1. P4₂/mnm TiO₂(100) on P6₃/mmc GaSe(0001): ML-r²SCAN+rVV10 with HSE06 band edges CBM of TiO₂ relative to GaSe -1.14 eV
2. P6₃/mmc AgAlO₂(101̄0) on Fm3̄m SrS(100): ML-r²SCAN+rVV10 with HSE06 band edges CBM of AgAlO₂ relative to SrS -1.54 eV
3. I4/mmm Ba₂HfS₄(001) on I4̄2d MgSiAs₂(110): ML-r²SCAN+rVV10 with HSE06 band edges CBM of Ba₂HfS₄ relative to MgSiAs₂ -1.39 eV
4. R3m MoS2(0001) on P63/mmc InGaO3(0001): ML-r²SCAN+rVV10 with HSE06 band edges CBM of MoS₂ relative to InGaO₃ 0.38 eV
5. P3₂21 SiO₂(101̄0) on P6₃/mmc MoTe₂(0001): ML-r²SCAN+rVV10 with HSE06 band edges CBM of SiO₂ relative to MoTe₂ 2.63 eV
6. P21/c La2SiO5(100) on I41/amd TaBO4(100), fit 2: ML-r²SCAN+rVV10 with HSE06 band edges CBM of La₂SiO₅ relative to TaBO₄ 1.75 eV
7. Cmc21 Ge2ON2(110) on P63/mmc MoTe2(0001): ML-r²SCAN+rVV10 with HSE06 band edges CBM of Ge₂ON₂ relative to MoTe₂ 1.35 eV
8. P4/nmm WO3(001) on Pm-3m BaSnO3(110): ML-r²SCAN+rVV10 with HSE06 band edges CBM of WO₃ relative to BaSnO₃ -1.70 eV
9. P4mm PbTiO3(210) on I-42d CuGaS2(101): ML-r²SCAN+rVV10 with HSE06 band edges CBM of PbTiO₃ relative to CuGaS₂ -0.37 eV
10. P63mc CdS(11-20) on Fd-3m Si(111): ML-r²SCAN+rVV10 with HSE06 band edges CBM of CdS relative to Si -0.32 eV
11. R3̄m LaCuO₂(011̄2) on I4₁/amd Mg₂NF(001): ML-r²SCAN+rVV10 with HSE06 band edges CBM of LaCuO₂ relative to Mg₂NF -0.47 eV
12. Cmce LaOS(111) on R3̄m Sb₂Te₃(0001): ML-r²SCAN+rVV10 with HSE06 band edges CBM of LaOS relative to Sb₂Te₃ 2.37 eV
13. Fdd2 Sr₃P₄(010) on Fd3̄m MgGa₂O₄(100): ML-r²SCAN+rVV10 with HSE06 band edges CBM of Sr₃P₄ relative to MgGa₂O₄ -0.01 eV
14. P6₃/mmc BN(0001) on I4/mmm BaO₂(001): ML-r²SCAN+rVV10 with HSE06 band edges CBM of BN relative to BaO₂ 0.62 eV
15. P2₁/m PbTi₃O₇(100) on P3₁21 AlAsO₄(011̄2), coincidence cell 2: ML-r²SCAN+rVV10 with HSE06 band edges CBM of PbTi₃O₇ relative to AlAsO₄ -0.68 eV
16. Pnma BaCO₃(100) on R3̄c ScBO₃(101̄1): ML-r²SCAN+rVV10 with HSE06 band edges CBM of BaCO₃ relative to ScBO₃ 0.19 eV
17. P21/m ZrSe3(001) on Ibam SiS2(010): ML-r²SCAN+rVV10 with HSE06 band edges CBM of ZrSe₃ relative to SiS₂ -1.92 eV
18. R32 Ga₇Te₁₀(011̄2) on Pm3̄m TlCl(110): ML-r²SCAN+rVV10 with HSE06 band edges CBM of Ga₇Te₁₀ relative to TlCl 0.55 eV
19. Fm3̄m MgO(100) on Fm3̄m KF(100): ML-r²SCAN+rVV10 with HSE06 band edges CBM of MgO relative to KF 1.31 eV
20. P4/nmm BaHBr(101) on I4₁/amd ZrGeO₄(110), coincidence cell 2: ML-r²SCAN+rVV10 with HSE06 band edges CBM of BaHBr relative to ZrGeO₄ 0.45 eV
21. P6₃/m Si₃N₄(101̄0) on F4̄3m AlSb(110): ML-r²SCAN+rVV10 with HSE06 band edges CBM of Si₃N₄ relative to AlSb 2.50 eV
22. Fm3̄m BaS(100) on Pnma Sr₂Sn(100): ML-r²SCAN+rVV10 with HSE06 band edges CBM of BaS relative to Sr₂Sn -0.41 eV
23. Pnma Ca₃AsN(100) on Fm3̄m CaSe(100): ML-r²SCAN+rVV10 with HSE06 band edges CBM of Ca₃AsN relative to CaSe 0.70 eV
24. Pn3̄m Cu₂O(110) on Fm3̄m NaF(100): ML-r²SCAN+rVV10 with HSE06 band edges CBM of Cu₂O relative to NaF -2.06 eV